Machine-learning estimates, not calculations

At the ML-estimated r2SCAN+rVV10 level, PtGe₂(110)/TbZn(100) shows a W_sep of 2.9 J/m2.
At the ML-estimated r2SCAN+rVV10 level, Li(110) on AlF3(01−12) (rhombohedral trifluoride structure) (remark: this method failed a lab check: a work of adhesion's change between two substrates) shows a W_sep of 1.2 J/m2.
At the ML-estimated r2SCAN+rVV10 level, CuAu(101) on CaMoO₄(001) (scheelite type) (remark: this method failed a lab check: a work of adhesion's change between two substrates) shows a W_sep of 0.5 J/m2.
At the ML-estimated r2SCAN+rVV10 level, TbMg(100)/CuMnAs(100) shows a W_sep of 2.6 J/m2.
According to ML-estimated r2SCAN+rVV10, Fm-3m LaSe(100) on I41/amd HfSiO4(110) (remark: this method failed a lab check: work of separation) has a W_sep of 0.8 J/m2.
According to ML-estimated r2SCAN+rVV10, NiB(010)/PdAs₂(110) has a W_sep of 1.7 J/m2.
According to ML-estimated r2SCAN+rVV10, LaSe(100)/TiW(110) [bcc (110)] has a W_sep of 2 J/m2.
At the ML-estimated r2SCAN+rVV10 level, Hf₅Ge₃(10-10)/Al(110) shows a W_sep of 3.3 J/m2.
According to ML-estimated r2SCAN+rVV10, TiSi₂(010) (Cmcm)/cubic C(100) (remark: this method failed a lab check: work of separation) has a W_sep of 4.9 J/m2.
At the ML-estimated r2SCAN+rVV10 level, Cs(111)/hexagonal C(0001) shows a W_sep of 0.3 J/m2.
At the ML-estimated r2SCAN+rVV10 level, P63/mmc Ti2AlC(0001) on Pm-3m SrTl(100) shows a W_sep of 2.6 J/m2.
According to ML-estimated r2SCAN+rVV10, P₂O₅(100)/SrZrN₂(10-14) has a W_sep of 0.6 J/m2.
At the ML-estimated r2SCAN+rVV10 level, NiAl(110)/ThNi₂(10-11) shows a W_sep of 2.9 J/m2.
According to ML-estimated r2SCAN+rVV10, PdCoO₂(01-15)/Nb₂₁S₈(110) has a W_sep of 4.3 J/m2.
At the ML-estimated r2SCAN+rVV10 level, C2/m Ga2O3(100) on P42/mnm SnO2(100) shows a W_sep of 0.4 J/m2.
According to ML-estimated r2SCAN+rVV10, Cu(100)/CdZnTe₂(001) [zincblende (100)] (remark: this method failed a lab check: work of separation) has a W_sep of 1.2 J/m2.
According to ML-estimated r2SCAN+rVV10, ScTe(10-10)/InSe(0001) (P6₃/mmc) (remark: this method failed a lab check: work of separation) has a W_sep of 0.2 J/m2.
At the ML-estimated r2SCAN+rVV10 level, R-3c LaCuO3(11-20) on I4mm Pb2ZrTiO6(110) [perovskite (100)] (remark: this method failed a lab check: work of separation) shows a W_sep of 1.7 J/m2.
At the ML-estimated r2SCAN+rVV10 level, BaMg₂P₂(10-11)/BaH₂(001) shows a W_sep of 0.7 J/m2.
At the ML-estimated r2SCAN+rVV10 level, P63/mmc V2AlC(0001) on I4/mcm Ni2B(101) shows a W_sep of 5.5 J/m2.
At the ML-estimated r2SCAN+rVV10 level, Fm-3m HfN(100) on P6/mmm YCo5(10-10) shows a W_sep of 3.9 J/m2.
At the ML-estimated r2SCAN+rVV10 level, YGe₃(010)/Zr₃Al₃C₅(0001) shows a W_sep of 2.5 J/m2.
According to ML-estimated r2SCAN+rVV10, Mo₂N(001)/ErMg(100) has a W_sep of 3.1 J/m2.
According to ML-estimated r2SCAN+rVV10, ScNbO₄(110)/InTaO₄(110) has a W_sep of 2.9 J/m2.
According to ML-estimated r2SCAN+rVV10, Cu₃Au(111) on Sn-terminated Zr₂SnC(0001) (211 MAX type) (remark: this method has passed no lab check, and failed one on pairs that react) has a W_sep of 2.3 J/m2.
According to ML-estimated r2SCAN+rVV10, Ti₂GaN(0001)/ScGe(111) has a W_sep of 3.3 J/m2.
According to ML-estimated r2SCAN+rVV10, Pnma CaTiO3(010) on Cmc21 Bi2GeO5(100) has a W_sep of 1.6 J/m2.
At the ML-estimated r2SCAN+rVV10 level, Pm-3m MgAg(110) on P63/mmc Ti2AlN(0001) shows a W_sep of 3.1 J/m2.
According to ML-estimated r2SCAN+rVV10, CuAl(001)/Cs(100) has a W_sep of 1.1 J/m2.
According to ML-estimated r2SCAN+rVV10, LaPb₃(110)/trigonal La₂O₃(0001) (remark: this method failed a lab check: work of separation) has a W_sep of 1 J/m2.
According to ML-estimated r2SCAN+rVV10, ZrGeO₄(001)/BaHI(001) has a W_sep of 0.3 J/m2.
According to ML-estimated r2SCAN+rVV10, BaO(100)/orthorhombic CaSnO₃(001) has a W_sep of 0.7 J/m2.